Estimated by a model fitted to DFT

ML-estimated r2SCAN run on TiO2 in P42/mnm, Co migration by the interstitial mechanism, rutile, charge +1 finished: energy barrier for diffusion (excluding formation) = 0.72 eV
ML-HSE06 run on 4H-SiC, one Cu atom in an interstitial position adjacent to the Ag-on-C substitution finished: neutral-state association energy = 2.69 eV
ML-predicted HSE06 run on wurtzite GaN, extra, interstitial carbon atom beside a Re_Ga substitution finished: defect-pair binding energy for Re_Ga(0) + C_i(0) → Re_Ga–C_i(0) = 1.8 eV
estimated HSE06 run on monoclinic ZrO2 in P21/c, substitutional Y on the Zr site immediately neighbouring one Sb atom in place of a host Zr atom (remark: shallow levels aren't counted) finished: thermodynamic charge transition level (0/-2) from the valence band = 3.76 eV
estimated HSE06 run on rhombohedral LaAlO3, complex of a Nb_La substitution and Re on the La site (remark: shallow levels aren't counted) finished: transition level above valence band (+2/+1) = 3.43 eV
ML-estimated HSE06 run on ferroelectric orthorhombic HfO2, one Si atom in place of a host O atom adjacent to substitutional Sc on the Hf site finished: binding energy with pair and constituents neutral = 2.78 eV
ML-estimated HSE06 run on α-Al2O3 in R-3c, interstitial Al next to interstitial F finished: binding energy (positive if they attract) (Al_i(-1) + F_i(-1) → Al_i–F_i(-2)) = 0.4 eV
surrogate HSE06 run on bulk 2H-WS2, Ga_W-Cu_i pair finished: binding energy (positive if they attract) (Ga_W(-3) + Cu_i(+1) → Ga_W–Cu_i(-2)) = 1.7 eV
surrogate r2SCAN run on HfZrO4 in Pc, migration of interstitial aluminum, ordered ferroelectric, charge +1 finished: migration barrier = 1.99 eV
estimated HSE06 run on zircon, ZrSiO4, Ga_Si substitutional defect directly beside the Si monovacancy finished: binding energy (positive if they attract) (Fermi level at the valence band's top) = 1.05 eV
estimated HSE06 run on rutile GeO2, F_O-Ti_Ge pair finished: neutral binding energy = 0.12 eV
surrogate HSE06 run on InGaZnO4 in P2/m, Ca on Zn's site next to Zr on Zn's site, an ordered alloy finished: binding energy for all-neutral constituents = 0.14 eV
ML-predicted HSE06 run on orthorhombic Si2N2O, Cl substituting for N adjacent to substitutional Cd on the Si site (remark: shallow levels aren't counted) finished: thermodynamic 0/-2 level above the valence band = 4.84 eV
ML-predicted HSE06 run on zinc-blende ZnSe, P in interstitial configuration with charge +1 finished: energy barrier for diffusion (excluding formation) = 0.79 eV
ML-predicted r2SCAN run on Nb, B in interstitial configuration, bcc finished: hopping barrier for long-range diffusion = 0.96 eV
ML-estimated HSE06 run on wurtzite AlN, As_Al substitution next to hafnium on the aluminum site finished: energy gain upon As_Al(0) + Hf_Al(+1) → As_Al–Hf_Al(+1) = 0.52 eV
ML-estimated HSE06 run on Sc2O3 in Ia-3, Ta_i, q = +3, bixbyite finished: migration enthalpy = 2.4 eV
ML-estimated HSE06 run on α-quartz SiO2, As_int with charge +3 finished: migration barrier = 0.59 eV
surrogate HSE06 run on c-In2O3, Sn substituting for In and the K interstitial on neighbouring sites finished: association energy for Sn_In(+1) + K_i(+1) → Sn_In–K_i(+2) = -0.32 eV
ML-predicted HSE06 run on diamond cubic Si, B on Si's site next to Be on Si's site (remark: shallow levels aren't counted) finished: depth of the -1/-2 level below the CBM = 0.77 eV
ML-HSE06 run on rutile SnO2, Al on Sn's site next to Ca on Sn's site (remark: shallow levels aren't counted) finished: thermodynamic 0/-1 level above the valence band = 1.03 eV
ML-estimated HSE06 run on 2H-MoS2 in P63/mmc, interstitial Ni paired with the F_S substitutional defect at nearest-neighbour distance (remark: shallow levels aren't counted) finished: 0/-1 level, VBM-referenced = 1.26 eV
surrogate HSE06 run on Y2O3, N on interstitial sites in charge state +3, bixbyite finished: hopping barrier for long-range diffusion = 0.97 eV
ML-r2SCAN run on zinc-blende GaAs, vacancy-assisted C on As sites (with V_As) carrying total charge 0 finished: kinetic barrier to long-range diffusion = 2.59 eV